# Machine-learning estimates for materials that may not exist

ML-HSE06 + SOC predicts that the interface of AlP0.25As0.75 with AlSb0.6875As0.3125 (substrate: In0.43Ga0.57As(001)) (remark: this method failed a lab check) has a conduction-band offset (second layer minus the first layer) of 0.38 eV.
ML-HSE06 + SOC predicts that the interface of Ga0.6875In0.3125Sb with Al0.875Ga0.125As0.1875Sb0.8125 (substrate: In0.0625Ga0.9375Sb(001)) (remark: this method failed a lab check) has a conduction-band offset (second layer minus the first layer) of 0.49 eV.
ML-HSE06 + SOC predicts that the interface of Al0.8125Ga0.1875As0.4375Sb0.5625 with GaSb0.8125As0.1875 (substrate: GaSb(001)) (remark: this method failed a lab check) has a conduction-band offset (second layer minus the first layer) of -0.43 eV.
ML-HSE06 + SOC predicts that Si0.09375Ge0.90625/Si0.15625Ge0.84375 on GaAs(001) (remark: this method failed a lab check) has a conduction-band offset (second layer minus the first layer) of 0.02 eV.
ML-HSE06 + SOC predicts that In0.8125Al0.1875As0.1875P0.8125/In0.3125Al0.6875As0.8125P0.1875 on InP(001) (remark: this method failed a lab check) has a conduction-band offset (second layer minus the first layer) of 0.34 eV.
ML-HSE06 + SOC predicts that the interface of In0.6875Al0.3125As0.75P0.25 with Zn0.6875Mg0.3125S0.5625Se0.4375 (substrate: Zn0.6875Cd0.3125Se(001)) (remark: this method failed a lab check) has a conduction-band offset (second layer minus the first layer) of 0.33 eV.
ML-HSE06 + SOC gives the interface of MgSe0.4375S0.5625 with ZnTe0.5Se0.5 (substrate: InP(001)) (remark: this method failed a lab check) a conduction-band offset (second layer minus the first layer) of -0.22 eV.
ML-HSE06 + SOC predicts that AlSb/GaAs0.875P0.125 on In0.0625Al0.9375P(001) (remark: this method failed a lab check) has a conduction-band offset (second layer minus the first layer) of 0.46 eV.